Estimated by a model fitted to DFT

With estimated HSE06, we obtain for a complex of substitutional Li on the In site and one Mg atom in place of a host In atom at nearest-neighbour separation in zinc-blende InP a pair binding energy for a Fermi level at mid-gap of -0.45 eV.
Calculations on Ag_i^+2 in Si3N4 (β-phase) with ML-HSE06 yield a diffusion barrier of 0.22 eV.
Calculations on a nearest-neighbor pair of tin substituting for zinc and substitutional hafnium on the zinc sublattice in wurtzite ZnO (space group P63mc) with estimated HSE06 yield a binding energy for Hf_Zn(+2) + Sn_Zn(+1) + e⁻ → Hf_Zn–Sn_Zn(+2) of 0.03 eV.
Calculations on one In atom in place of a host Zr atom and a single Ge atom replacing Zr side by side in Hf0.5Zr0.5O2 in hafnia's polar orthorhombic form, with Hf and Zr in alternate (001) planes with surrogate HSE06 (remark: shallow levels aren't counted) yield a 0/-1 thermodynamic level (from VBM) of 0.88 eV.
With surrogate HSE06, we obtain for S on O's site next to Ti on Al's site in α-Al2O3 a reaction energy gain for S_O(0) + Ti_Al(0) → S_O–Ti_Al(0) of 0.26 eV.
With ML-estimated r2SCAN, we obtain for vacancy-assisted Cu on C sites (with V_C), q = -1 in SiC (4H) a migration barrier of 4.42 eV.
With ML-HSE06, we obtain for a single C atom replacing O next to one S atom in place of a host O atom in hafnon, HfSiO4 (remark: shallow levels aren't counted) an energy of the +2/+1 transition above the valence band top of 3 eV.
Calculations on the nearest-neighbour configuration of W at a site normally held by Hf and W occupying one Hf site in polar orthorhombic HfO2 with estimated HSE06 (remark: shallow levels aren't counted) yield a location of ε(+4/+3) above the valence band edge of 2.66 eV.
Calculations on an Ag atom occupying a Ga site paired with a Be_In substitution in InGaZnO4 (space group P2/m) (an ordered alloy) with ML-estimated HSE06 yield an equilibrium binding energy at mid-gap of 0.2 eV.
With ML-estimated r2SCAN, we obtain for migration of interstitial As in GeO2 (space group P42/mnm) (rutile, charge +3) a migration barrier of 1.87 eV.
With ML-HSE06, we obtain for interstitial Cr next to interstitial H in silicon a charge-neutral pair binding energy of 2.1 eV.
With surrogate HSE06, we obtain for a complex of one Fe atom in an interstitial position and a single Y atom replacing Ga at nearest-neighbour separation in wurtzite GaN a binding energy evaluated at mid-gap of 0.2 eV.
Calculations on the H_Ge–V_Ge complex in charge state -2 in germanium with ML-predicted r2SCAN yield a diffusion barrier of 1.47 eV.
With ML-HSE06, we obtain for Ca migration by the interstitial mechanism in Cu2O (space group Pn-3m) (cuprite, charge +2) a kinetic barrier to long-range diffusion of 0.34 eV.
Calculations on substitutional Hf on the In site paired with Ba occupying one In site at nearest-neighbour distance in bixbyite In2O3 with surrogate HSE06 yield a complex binding energy for total charge +1 of 0.29 eV.
Calculations on the first-neighbour pair formed by Lu at a site normally held by Zr and one Si atom in place of a host O atom in monoclinic ZrO2 with ML-estimated HSE06 yield a stabilization energy of the pair in Lu_Zr(-1) + Si_O(+1) → Lu_Zr–Si_O(0) of 0.55 eV.
With ML-estimated HSE06, we obtain for the Na interstitial and the Fe interstitial side by side in rock-salt MgO (remark: shallow levels aren't counted) a +2/+1 ionization level above the VBM of 4.35 eV.
With estimated r2SCAN, we obtain for the -1 state of H_i in ZnTe (zinc-blende) a migration energy of 0.81 eV.
Calculations on Ga replacing a Zr atom next to a vacant Si site in ZrSiO4 (space group I41/amd) with ML-predicted HSE06 (remark: shallow levels aren't counted) yield a depth of the -2/-5 level below the CBM of 3.11 eV.
With ML-HSE06, we obtain for scandium at a tin site next to scandium replacing a tin atom in rutile SnO2 a binding energy (positive if they attract) (Sc_Sn(-1) + Sc_Sn(0) → Sc_Sn–Sc_Sn(-1)) of 0.53 eV.
Calculations on the Br_N-V_N complex in w-AlN with ML-HSE06 yield a complex binding energy, Br_N(+2) + v_N(+1) → Br_N–v_N(+3) of -0.54 eV.
Calculations on the +3 state of Lu(i) in zinc-blende BAs with ML-r2SCAN yield a migration energy of 2.38 eV.
With surrogate r2SCAN, we obtain for Ta on interstitial sites with charge +1 in MoS2 (bulk 2H) a migration energy of 1.41 eV.
Calculations on the +1 state of mobile interstitial Ta in hexagonal La2O3 with ML-r2SCAN yield a migration enthalpy of 1.6 eV.